Approximate values: calculated results with some random noise added.

For Co<sub>i</sub>–C<sub>Si</sub> in Si-I, we find the approximate DFT-HSE06 binding energy (positive if they attract) (between neutral defects) to be 0.5 eV.
Evaluating the transition level below conduction band (-1/-2) for V<sub>O</sub>–La<sub>Hf</sub> in ordered Hf<sub>0.5</sub>Zr<sub>0.5</sub>O<sub>2</sub> (Pc, long-range-ordered alloy) with approximate DFT-HSE06 gives about 0.15 eV.
Estimated segregation energy from the bulk for the selenium dopant replacing silicon at film site 11, next to 7 Ti and 2 Si atoms, in sample 28 of an amorphous Ti<sub>0.50</sub>Si<sub>0.50</sub> contact to silicon (approximate r2SCAN (VASP, relaxed)): -1.2 eV.
If you need the electron barrier from the first layer into the second for the interface of β-Ga<sub>2</sub>O<sub>3</sub> with β-(Al<sub>x</sub>Ga<sub>1−x</sub>)<sub>2</sub>O<sub>3</sub> (x = 0.375) on β-Ga<sub>2</sub>O<sub>3</sub>(010), approximate dielectric-dependent hybrid+SOC gives 0.60 eV.
Applied to O<sub>i</sub>–Zr<sub>Hf</sub> in baddeleyite-type HfO<sub>2</sub>, approximate DFT-HSE06 gives the binding energy (positive if they attract) (Zr_Hf(0) + O_i(0) → Zr_Hf–O_i(0)) as -0.15 eV.
Our approximate PBE0 estimate of the transition level above valence band (0/-2) for Al<sub>La</sub>–Al<sub>La</sub> in hexagonal La<sub>2</sub>O<sub>3</sub> (remark: some electrons of Al_La–Al_La(-2) may be the host's own) is 5.34 eV.
Using approximate DFT-HSE06, we find that the transition level above valence band (+1/-2) for V<sub>Ga</sub>–Si<sub>Ga</sub> in InGaZnO<sub>4</sub> (P2/m, long-range-ordered alloy) (remark: the host may rearrange around Si_Ga–v_Ga(+1); Si_Ga–v_Ga can rearrange into a lower defect) is 1.23 eV.
What does approximate DFT-HSE06 give for the binding energy (positive if they attract) (between neutral defects) of Hf on In's site next to interstitial O in InGaZnO4 (P2/m, an ordered alloy)? about 0.5 eV.
For reference, the approximate r2SCAN (Ansatz, on VASP's structure, k points: 4) shift of the electron barrier for Ga for Si in the film (site 8, with 7 Ti and 2 Si as neighbours) at a contact of amorphous Ti0.50Si0.50 on Si, sample 15 is -0.1 eV.
In this work, the metastable transition level above valence band (+2/+1) for F<sub>C</sub>–Al<sub>Si</sub> in 4H-SiC at the approximate DFT-r2SCAN level is about 1.29 eV.
If approximate DFT-HSE06 is used for Zn<sub>Si</sub>–Sb<sub>Si</sub> in c-Si (remark: at or just beyond a band edge in HSE06), the resulting transition level below conduction band (+1/0) is about 1.09 eV.
With exchange and correlation described by approximate DFT-HSE06, the binding energy (positive if they attract) (Sr_Hf(-2) + Zr_Hf(0) → Sr_Hf–Zr_Hf(-2)) for Sr on Hf's site next to Zr on Hf's site in HfO2 (Pca21) is about -0.05 eV.
Question: For vacancy-mediated fluorine diffusion on the oxygen sublattice in hexagonal La<sub>2</sub>O<sub>3</sub> (P-3m1, 3+ charge state) (remark: The guest and the vacancy have formal charges of one sign, so they may repel, and be kept together only by the definition), what is the migration barrier (within the (0 0 1) plane) in approximate DFT-r2SCAN? Answer: about 0.69 eV.
Here the lowest energy found relative to the nearest pair (charge +2, 3.3 Å apart) for P<sub>Si</sub>–F<sub>O</sub> in hafnon (HfSiO<sub>4</sub>) is given by approximate DFT-r2SCAN as about -0.9 eV.
The approximate DFT-r2SCAN functional places the shift of the band offsets (Ge less Si) for carbon substituted for germanium or silicon at the interface of Ge grown on Si(001) (1.69×10¹⁴/cm²) at about 0.0 eV.
Approximate r2SCAN+rVV10 predicts the work of separation for Bi<sub>4</sub>Te<sub>3</sub> (10-11) with a ScB<sub>2</sub> (10-11) overlayer (remark: this method failed a lab check: work of separation) to be about 1.39 J/m².
